Machine-learning estimates, not calculations

estimated r2SCAN+rVV10 run on CrB-type TaB(111)/rhombohedral Sb(0001) interface finished: work of separation W_sep = 1.62 J m-2
estimated r2SCAN+rVV10 run on bcc Nb(110)/tetragonal Bi2O2Te(101) interface (remark: this method failed a lab check: work of separation) finished: work of separation W_sep = 3.25 J m-2
estimated r2SCAN+rVV10 run on trigonal CaMg2As2(0001)/cubic NaCl(110) interface finished: work of separation W_sep = 0.45 J m-2
estimated r2SCAN+rVV10 run on Fm-3m ThN(100) on R-3m B6O(01-12) (remark: this method failed a lab check: work of separation) finished: work of separation W_sep = 3.3 J m-2
estimated r2SCAN+rVV10 run on Pb(111)/SrVO3(110) (cubic perovskite structure) interface (remark: this method has passed no lab check, and failed one on pairs that react) finished: work of separation W_sep = 0.51 J m-2
estimated r2SCAN+rVV10 run on I4/m Ti5Te4(100) on P63/mmc NiSb(10-10) finished: work of separation W_sep = 1.04 J m-2
estimated r2SCAN+rVV10 run on tetragonal HfO2(001)/orthorhombic AlGaN2(010) [wurtzite (10-10)] interface finished: work of separation W_sep = 1.72 J m-2
estimated r2SCAN+rVV10 run on CuPd(110)/Zr-terminated CaZrO3(010) (orthorhombic perovskite structure) interface (remark: this method failed a lab check: a work of adhesion's change between two substrates) finished: work of separation W_sep = 1.39 J m-2
estimated r2SCAN+rVV10 run on orthorhombic FeB(210)/L21 Co2FeAl(100) interface finished: work of separation W_sep = 4.23 J m-2
estimated r2SCAN+rVV10 run on R-3m NaN3(01-12) on I-42m Cu2WS4(001) finished: work of separation W_sep = 0.24 J m-2
estimated r2SCAN+rVV10 run on P213 RuSi(110) on Fm-3m CaF2(110) finished: work of separation W_sep = 0.57 J m-2
estimated r2SCAN+rVV10 run on tetragonal MoO2(001)/cubic Fe(111) interface finished: work of separation W_sep = 2.55 J m-2